Properties predicted by machine learning:

Task: estimate the ML-r2SCAN result for triclinic Ti4Zn3In6Cu2O22 (P1, triclinic).
Answer: hole mass (along c) 8.8 m_e

Task: estimate the ML-r²SCAN+U result for SmCoO3 (Pnma).
Answer: hole mass (along c) 6.6 m_e

Q: What does ML-r2SCAN give for orthorhombic LiH2AsO4 (Pna2_1, orthorhombic)?
A: The hole mass (along c) is 10.5 m_e.

Task: estimate the ML-r2SCAN result for tetragonal LiGdSe2O8 (I-4m2, tetragonal).
Answer: hole mass (along c) 7.4 m_e